formula	functional	remark	result
InGaAs (In fraction 0.375)/AlGaAs (Al fraction 0.75) interface, (001) orientation, at the in-plane lattice constant of GaAs	ML-HSE06 + SOC	this method failed a lab check	valence-band offset (In0.375Ga0.625As minus Al0.75Ga0.25As) 0.58 eV
InPSb (Sb fraction 0.125)/InAlAs (In fraction 0.4375) interface, (001) orientation, at the in-plane lattice constant of GaAs0.625Sb0.375	ML-HSE06 + SOC	this method failed a lab check	valence-band offset (InP0.875Sb0.125 minus In0.4375Al0.5625As) 0.26 eV
InAs/MgSSe (Se fraction 0.5625) interface, (001) orientation, at the in-plane lattice constant of InP	ML-HSE06 + SOC	this method failed a lab check	valence-band offset (InAs minus MgS0.4375Se0.5625) 2.05 eV
In0.3125Al0.6875As/In0.0625Al0.9375As0.625P0.375 on InAs(001)	ML-HSE06 + SOC	this method failed a lab check	valence-band offset (In0.3125Al0.6875As minus In0.0625Al0.9375As0.625P0.375) 0.09 eV
In0.4375Al0.5625As0.625Sb0.375/InAs on GaAs(001)	ML-HSE06 + SOC	this method failed a lab check	valence-band offset (In0.4375Al0.5625As0.625Sb0.375 minus InAs) 0.13 eV
AlAsSb (Sb fraction 0.125)/ZnMgS (Zn fraction 0.375) interface, (001) orientation, at the in-plane lattice constant of GaAs	ML-HSE06 + SOC	this method failed a lab check	valence-band offset (AlAs0.875Sb0.125 minus Zn0.375Mg0.625S) 2.06 eV
In0.25Ga0.75P0.375Sb0.625/AlSb interface, (001) orientation, at the in-plane lattice constant of AlP0.3125Sb0.6875	ML-HSE06 + SOC	this method failed a lab check	valence-band offset (In0.25Ga0.75P0.375Sb0.625 minus AlSb) 0.07 eV
InAlAs (In fraction 0.625)/In0.6875Ga0.3125As0.1875P0.8125 interface, (110) orientation, at the in-plane lattice constant of GaAs	ML-HSE06 + SOC	this method failed a lab check	valence-band offset (In0.625Al0.375As minus In0.6875Ga0.3125As0.1875P0.8125) 0.30 eV
In0.125Al0.5625Ga0.3125Sb/In0.375Al0.625Sb on In0.1875Al0.8125Sb(001)	ML-HSE06 + SOC	this method failed a lab check	valence-band offset (In0.125Al0.5625Ga0.3125Sb minus In0.375Al0.625Sb) 0.01 eV
InAlP (In fraction 0.9375)/Ge interface, (110) orientation, at the in-plane lattice constant of GaAs	ML-HSE06 + SOC	this method failed a lab check	valence-band offset (In0.9375Al0.0625P minus Ge) -0.83 eV
GeSn (Sn fraction 0.0625)/ZnSe interface, (001) orientation, at the in-plane lattice constant of Si0.75Ge0.25	ML-HSE06 + SOC	this method failed a lab check	valence-band offset (Ge0.9375Sn0.0625 minus ZnSe) 1.66 eV
GeSn (Sn fraction 0.125)/In0.1875Al0.8125As0.9375Sb0.0625 interface, (110) orientation, at the in-plane lattice constant of GaAs	ML-HSE06 + SOC	this method failed a lab check	valence-band offset (Ge0.875Sn0.125 minus In0.1875Al0.8125As0.9375Sb0.0625) 1.09 eV